Properties predicted by machine learning for real and hypothetical materials

the (111) Y5Ag2Si2 surface (Cmce) was studied in ML-DFT (r2SCAN), where its vacuum work function equals 3.23 eV. Within ML-DFT (r2SCAN), the (001) Au6AlSi surface (P-1) is found to have a vacuum work function of 4.81 eV. the (131) YVB3 surface (Cmcm) was studied in ML-DFT (r2SCAN), where its vacuum work function equals 3.55 eV. the (21-31) SrNi3Zn2 surface (P6/mmm) was studied in ML-DFT (r2SCAN), where its vacuum work function equals 3.54 eV. the (10-11) Ni2PtBi6 surface (P-31m) was studied in ML-r2SCAN+rVV10, where its vacuum work function equals 4.19 eV. Within ML-DFT (r2SCAN), the (10-10) CaVB4 surface (P6/mmm) is found to have a vacuum work function of 3.03 eV. the (110) Ca6TiSb8P surface (I41md) was studied in ML-DFT (PBEsol), where its vacuum work function equals 3.83 eV. Within ML-DFT (r2SCAN), the (111) surface of Co2NbGa (Fm-3m) is found to have a vacuum work function of 4.81 eV.